The room-temperature ML-estimated lattice parameter c of Al<sub>2</sub>S<sub>9</sub>Cl<sub>6</sub> [I4<sub>1</sub>/a, No. 88] comes to 4.71 Angstrom.

Just to confirm, the room-temperature ML-estimated lattice constant c of MnFePO (P4/nmm) is 6.74 Angstrom.